Machine-learning estimates, not calculations

We ran surrogate DFT-HSE06 on Li on Al's site next to Sc on Al's site in alpha-Al2O3 [R-3c] (remark: shallow levels aren't counted) and found that its E(2-/1-) - E_VBM is 1.62 eV.
We ran estimated DFT-r2SCAN on migration of the Co interstitial in ordered crystalline InGaZnO4 [No. 10] (charge state +1) and found that its migration barrier is 0.53 eV.
When Ga-vacancy-assisted migration of Ga-site La in zincblende GaP [No. 216] (charge state -3) is calculated with surrogate DFT-r2SCAN, the migration barrier is 2.46 eV.
When migration of the Ge interstitial in garnet Y3Al5O12 [No. 230] (charge state -2) is calculated with estimated DFT-HSE06, the migration barrier is 0.85 eV.
When Ba on Zr's site next to La on Zr's site in monoclinic ZrO2 [P21/c] is calculated with ML-predicted DFT-HSE06 (remark: shallow levels aren't counted), the E(1-/0) - E_VBM is 0.89 eV.
When the Na_In–Cl_i complex in zincblende InP is calculated with estimated DFT-HSE06, the pair binding energy for Na_In (q = 0) + Cl_i (q = +1) ⇌ (Na_In-Cl_i) (q = +1) (isolated defects minus complex) is 1.1 eV.
When Mn on Ga's site next to Si on Sb's site in zinc-blende GaSb [F-43m] is calculated with ML-DFT-HSE06, the pair binding energy for Mn_Ga (q = -1) + Si_Sb (q = -1) ⇌ (Mn_Ga-Si_Sb) (q = -2) (isolated defects minus complex) is -0.25 eV.
We ran estimated DFT-r2SCAN on migration of the Ag interstitial in β-Ga2O3 [No. 12] (charge state +2) and found that its migration barrier is 0.29 eV.
When the Mg_La–Mn_La complex in hexagonal La2O3 is calculated with ML-estimated DFT-HSE06, the pair binding energy for Fermi level at the conduction band minimum (isolated defects minus complex) is -0.14 eV.
When Bi on Ge's site next to interstitial Be in diamond-cubic Ge [Fd-3m] is calculated with ML-estimated DFT-HSE06, the pair binding energy for Bi_Ge (q = +1) + Be_i (q = 0) ⇌ (Bi_Ge-Be_i) (q = +1) (isolated defects minus complex) is 0.44 eV.
When migration of the H interstitial in α-quartz SiO2 [No. 154] (charge state -1) is calculated with ML-predicted DFT-r2SCAN, the migration barrier is 0.74 eV.
When Co migration by the interstitial mechanism in ZnO [P63mc] (wurtzite, charge +1) is calculated with surrogate DFT-HSE06, the migration barrier is 0.77 eV.
We ran ML-DFT-HSE06 on the B_Mg–K_Mg complex in cubic MgO [No. 225] and found that its pair binding energy for B_Mg (q = +1) + K_Mg (q = -1) ⇌ (B_Mg-K_Mg) (q = 0) (isolated defects minus complex) is 1.25 eV.
We ran ML-predicted DFT-HSE06 on the Li_Ge–Sc_Ge complex in alpha-quartz GeO2 [No. 152] and found that its pair binding energy for Li_Ge (q = 0) + Sc_Ge (q = 0) ⇌ (Li_Ge-Sc_Ge) (q = 0) (isolated defects minus complex) is 2.46 eV.
When Al on C's site next to Ni on C's site in C [Fd-3m] is calculated with ML-predicted DFT-HSE06, the pair binding energy for Al_C (q = -1) + Ni_C (q = 0) ⇌ (Al_C-Ni_C) (q = -1) (isolated defects minus complex) is 0.85 eV.
We ran ML-predicted DFT-HSE06 on the Ga_In–Mn_In complex in bixbyite In2O3 and found that its pair binding energy for Fermi level in the middle of the gap (isolated defects minus complex) is 0.07 eV.
We ran surrogate DFT-HSE06 on the Ba_Ga–P_N complex in wurtzite GaN and found that its pair binding energy for Fermi level at the conduction band minimum (isolated defects minus complex) is -0.29 eV.
When the B_C–In_C complex in 4H-SiC [No. 186] is calculated with ML-estimated DFT-HSE06, the pair binding energy for B_C (q = -1) + In_C (q = -1) ⇌ (B_C-In_C) (q = -2) (isolated defects minus complex) is -0.34 eV.
We ran surrogate DFT-HSE06 on the Zr_Be–Co_i complex in wurtzite BeO [No. 186] (remark: shallow levels aren't counted) and found that its E(1+/2+) - E_VBM is 5.07 eV.
When Br on As's site next to S on As's site in zinc-blende GaAs [F-43m] is calculated with ML-predicted DFT-HSE06, the pair binding energy for Br_As (q = +2) + S_As (q = +1) ⇌ (Br_As-S_As) (q = +3) (isolated defects minus complex) is -0.48 eV.
We ran surrogate DFT-HSE06 on the P_N–O_i complex in β-Si3N4 (remark: shallow levels aren't counted) and found that its E_CBM - E(2+/3+) is 5.28 eV.
When the Hf_Zn–In_Zn complex in sphalerite ZnTe is calculated with estimated DFT-HSE06, the pair binding energy for Hf_Zn (q = 0) + In_Zn (q = +1) ⇌ (Hf_Zn-In_Zn) (q = +1) (isolated defects minus complex) is 0.16 eV.
We ran ML-estimated DFT-HSE06 on the C_As–Ge_In complex in CuAu-type InGaAs2 (atomically ordered alloy) and found that its pair binding energy for C_As (q = -1) + Ge_In (q = +1) ⇌ (C_As-Ge_In) (q = 0) (isolated defects minus complex) is 0.26 eV.
We ran estimated DFT-HSE06 on Ge on Al's site next to Li on Al's site in zinc-blende AlAs [F-43m] (remark: shallow levels aren't counted) and found that its E(0/1+) - E_VBM is 0.07 eV.
We ran ML-predicted DFT-HSE06 on the S_N–Sr_Al complex in wurtzite AlN and found that its pair binding energy for Fermi level in the middle of the gap (isolated defects minus complex) is 0.56 eV.
We ran surrogate DFT-HSE06 on the Sc_B–Ta_B complex in cubic BN (remark: shallow levels aren't counted) and found that its E(1-/0) - E_VBM is 5.16 eV.
When the N_O–Se_O complex in bixbyite Y2O3 is calculated with ML-DFT-HSE06 (remark: shallow levels aren't counted), the E(1-/0) - E_VBM is 2.7 eV.
When O-vacancy-assisted migration of O-site C in zircon-type ZrSiO4 [No. 141] (charge state 0) is calculated with surrogate DFT-HSE06, the migration barrier is 2.27 eV.
We ran surrogate DFT-HSE06 on migration of the Ru interstitial in zincblende BAs [No. 216] (charge state +4) and found that its migration barrier is 2.89 eV.
We ran ML-predicted DFT-HSE06 on interstitial Cl next to interstitial Ni in diamond cubic Si [Fd-3m] and found that its pair binding energy for Fermi level at the valence band maximum (isolated defects minus complex) is 0.27 eV.
We ran ML-DFT-HSE06 on the In_Hf–Si_Hf complex in monoclinic HfZrO4 [No. 7] (atomically ordered alloy) (remark: shallow levels aren't counted) and found that its E(3-/1-) - E_VBM is 5.13 eV.
We ran surrogate DFT-HSE06 on C on O's site next to interstitial Na in HfO2 [Pca21] and found that its pair binding energy for C_O (q = -2) + Na_i (q = +1) ⇌ (C_O-Na_i) (q = -1) (isolated defects minus complex) is 0.71 eV.